ML estimates for materials that may not exist (not calculations)

Calculations on the In0.125Al0.125Ga0.75As/AlAs1−xPx (x = 0.625) interface, pseudomorphic on GaAs(110) with ML-HSE06 with spin–orbit coupling (remark: this method failed a lab check) yield a valence band discontinuity ΔEv (positive if higher in In0.125Al0.125Ga0.75As) of 0.8 eV.

Calculations on the InxGa1−xP (x = 0.5625)/GaP1−xSbx (x = 0.5) interface, pseudomorphic on GaAs(110) with ML-HSE06 with spin–orbit coupling (remark: this method failed a lab check) yield a valence band discontinuity ΔEv (positive if higher in In0.5625Ga0.4375P) of -0.8 eV.

Calculations on the In0.875Al0.125As0.5P0.5/ZnxCd1−xSe (x = 0.375) interface, pseudomorphic on GaSb(110) with ML-HSE06 with spin–orbit coupling (remark: this method failed a lab check) yield a valence band discontinuity ΔEv (positive if higher in In0.875Al0.125As0.5P0.5) of 0.6 eV.

With ML-HSE06 with spin–orbit coupling, we obtain for the ZnS1−xSex (x = 0.8125)/InxGa1−xAs (x = 0.4375) interface, pseudomorphic on GaAs(110) (remark: this method failed a lab check) a valence band discontinuity ΔEv (positive if higher in ZnS0.1875Se0.8125) of -1.2 eV.

Calculations on the In0.3125Ga0.6875As0.3125Sb0.6875/In0.5625Al0.4375As0.3125Sb0.6875 interface, pseudomorphic on GaSb(001) with ML-HSE06 with spin–orbit coupling (remark: this method failed a lab check) yield a valence band discontinuity ΔEv (positive if higher in In0.3125Ga0.6875As0.3125Sb0.6875) of 0.1 eV.

With ML-HSE06 with spin–orbit coupling, we obtain for AlP/Hg0.5Zn0.5S0.9375Se0.0625 on ZnSe(001) (remark: this method failed a lab check) a valence band discontinuity ΔEv (positive if higher in AlP) of 0.2 eV.

Calculations on the In0.75Al0.125Ga0.125As/GaP1−xSbx (x = 0.6875) interface, pseudomorphic on InP(001) with ML-HSE06 with spin–orbit coupling (remark: this method failed a lab check) yield a valence band discontinuity ΔEv (positive if higher in In0.75Al0.125Ga0.125As) of -0.5 eV.

With ML-HSE06 with spin–orbit coupling, we obtain for In0.125Ga0.875As0.1875Sb0.8125/GaAs on AlAs0.125Sb0.875(001) (remark: this method failed a lab check) a valence band discontinuity ΔEv (positive if higher in In0.125Ga0.875As0.1875Sb0.8125) of 0.2 eV.

Calculations on In0.3125Ga0.6875As0.75Sb0.25/In0.8125Al0.1875As0.125P0.875 on GaP0.3125Sb0.6875(001) with ML-HSE06 with spin–orbit coupling (remark: this method failed a lab check) yield a valence band discontinuity ΔEv (positive if higher in In0.3125Ga0.6875As0.75Sb0.25) of 0.7 eV.

Calculations on the Hg0.6875Zn0.3125S0.6875Te0.3125/AlxGa1−xSb (x = 0.1875) interface, pseudomorphic on InP(110) with ML-HSE06 with spin–orbit coupling (remark: this method failed a lab check) yield a valence band discontinuity ΔEv (positive if higher in Hg0.6875Zn0.3125S0.6875Te0.3125) of -1.0 eV.

Calculations on CdSe/CdS0.5625Se0.4375 on AlAs0.6Sb0.4(001) with ML-HSE06 with spin–orbit coupling (remark: this method failed a lab check) yield a valence band discontinuity ΔEv (positive if higher in CdSe) of 0.3 eV.

Calculations on In0.1875Al0.8125As0.1875Sb0.8125/In0.8125Al0.1875P0.625Sb0.375 on AlP(001) with ML-HSE06 with spin–orbit coupling (remark: this method failed a lab check) yield a valence band discontinuity ΔEv (positive if higher in In0.1875Al0.8125As0.1875Sb0.8125) of 0.2 eV.

Calculations on the ZnxCd1−xS (x = 0.8125)/Si0.78125Ge0.125Sn0.09375 interface, pseudomorphic on Si0.34375Ge0.65625(001) with ML-HSE06 with spin–orbit coupling (remark: this method failed a lab check) yield a valence band discontinuity ΔEv (positive if higher in Zn0.8125Cd0.1875S) of -1.5 eV.

With ML-HSE06 with spin–orbit coupling, we obtain for In0.5Ga0.5As/In0.9375Ga0.0625As on GaAs(001) (remark: this method failed a lab check) a valence band discontinuity ΔEv (positive if higher in In0.5Ga0.5As) of -0.1 eV.

With ML-HSE06 with spin–orbit coupling, we obtain for InP0.0625Sb0.9375/Si0.0625Ge0.8125Sn0.125 on GaAs(110) (remark: this method failed a lab check) a valence band discontinuity ΔEv (positive if higher in InP0.0625Sb0.9375) of 0.6 eV.

Calculations on the AlP/Al0.625Ga0.375As0.5P0.5 interface, pseudomorphic on GaAs(001) with ML-HSE06 with spin–orbit coupling (remark: this method failed a lab check) yield a valence band discontinuity ΔEv (positive if higher in AlP) of -0.4 eV.

With ML-HSE06 with spin–orbit coupling, we obtain for Hg0.6875Zn0.3125Se0.125Te0.875/CdS0.125Se0.125Te0.75 on CdTe(001) (remark: this method failed a lab check) a valence band discontinuity ΔEv (positive if higher in Hg0.6875Zn0.3125Se0.125Te0.875) of 0.4 eV.

Calculations on the In0.3125Al0.6875As0.5625Sb0.4375/AlxGa1−xSb (x = 0.75) interface, pseudomorphic on GaP0.875Sb0.125(001) with ML-HSE06 with spin–orbit coupling (remark: this method failed a lab check) yield a valence band discontinuity ΔEv (positive if higher in In0.3125Al0.6875As0.5625Sb0.4375) of -0.4 eV.

With ML-HSE06 with spin–orbit coupling, we obtain for the ZnxCd1−xSe (x = 0.6875)/MgSe1−xTex (x = 0.0625) interface, pseudomorphic on GaAs(001) (remark: this method failed a lab check) a valence band discontinuity ΔEv (positive if higher in Zn0.6875Cd0.3125Se) of 0.5 eV.

With ML-HSE06 with spin–orbit coupling, we obtain for In0.125Al0.4375Ga0.4375As/Al0.375Ga0.625As on GaAs(001) (remark: this method failed a lab check) a valence band discontinuity ΔEv (positive if higher in In0.125Al0.4375Ga0.4375As) of 0.0 eV.

With ML-HSE06 with spin–orbit coupling, we obtain for InAs/In0.375Al0.625As on InP(110) (remark: this method failed a lab check) a valence band discontinuity ΔEv (positive if higher in InAs) of 0.5 eV.

With ML-HSE06 with spin–orbit coupling, we obtain for the GaAs1−xSbx (x = 0.375)/AlAs interface, pseudomorphic on Ge(110) (remark: this method failed a lab check) a valence band discontinuity ΔEv (positive if higher in GaAs0.625Sb0.375) of 1.2 eV.

With ML-HSE06 with spin–orbit coupling, we obtain for the In0.125Al0.5625Ga0.3125N/AlxGa1−xN (x = 0.5625) interface, pseudomorphic on In0.25Ga0.75N(10−10) (remark: this method failed a lab check) a valence band discontinuity ΔEv (positive if higher in In0.125Al0.5625Ga0.3125N) of 0.0 eV.

Calculations on the Al0.125Ga0.875As0.1875Sb0.8125/HgxMg1−xSe (x = 0.375) interface, pseudomorphic on GaSb(110) with ML-HSE06 with spin–orbit coupling (remark: this method failed a lab check) yield a valence band discontinuity ΔEv (positive if higher in Al0.125Ga0.875As0.1875Sb0.8125) of 1.5 eV.

Calculations on the In0.5Ga0.5As0.9375Sb0.0625/In0.375Al0.625As0.875Sb0.125 interface, pseudomorphic on InP(001) with ML-HSE06 with spin–orbit coupling (remark: this method failed a lab check) yield a valence band discontinuity ΔEv (positive if higher in In0.5Ga0.5As0.9375Sb0.0625) of 0.2 eV.

With ML-HSE06 with spin–orbit coupling, we obtain for the GaSb/In0.5Al0.5As0.75Sb0.25 interface, pseudomorphic on InP(001) (remark: this method failed a lab check) a valence band discontinuity ΔEv (positive if higher in GaSb) of 0.8 eV.

With ML-HSE06 with spin–orbit coupling, we obtain for In0.1875Al0.125Ga0.6875As0.375P0.625/Al0.625Ga0.375As on Ge(110) (remark: this method failed a lab check) a valence band discontinuity ΔEv (positive if higher in In0.1875Al0.125Ga0.6875As0.375P0.625) of 0.0 eV.

Calculations on the In0.1875Al0.375Ga0.4375N/InxGa1−xN (x = 0.25) interface, pseudomorphic on GaN(10−10) with ML-HSE06 with spin–orbit coupling (remark: this method failed a lab check) yield a valence band discontinuity ΔEv (positive if higher in In0.1875Al0.375Ga0.4375N) of -0.3 eV.

Calculations on the InxAl1−xAs (x = 0.4375)/InP interface, pseudomorphic on InAs(001) with ML-HSE06 with spin–orbit coupling (remark: this method failed a lab check) yield a valence band discontinuity ΔEv (positive if higher in In0.4375Al0.5625As) of 0.1 eV.

Calculations on the In0.125Al0.875As0.4375P0.5625/Al0.25Ga0.75As0.5Sb0.5 interface, pseudomorphic on GaP(001) with ML-HSE06 with spin–orbit coupling (remark: this method failed a lab check) yield a valence band discontinuity ΔEv (positive if higher in In0.125Al0.875As0.4375P0.5625) of -1.4 eV.

With ML-HSE06 with spin–orbit coupling, we obtain for the In0.3125Ga0.6875As0.25Sb0.75/Al0.625Ga0.375As0.375Sb0.625 interface, pseudomorphic on InP(001) (remark: this method failed a lab check) a valence band discontinuity ΔEv (positive if higher in In0.3125Ga0.6875As0.25Sb0.75) of 0.5 eV.

With ML-HSE06 with spin–orbit coupling, we obtain for the AlP1−xSbx (x = 0.75)/GaSb interface, pseudomorphic on GaSb(110) (remark: this method failed a lab check) a valence band discontinuity ΔEv (positive if higher in AlP0.25Sb0.75) of -0.5 eV.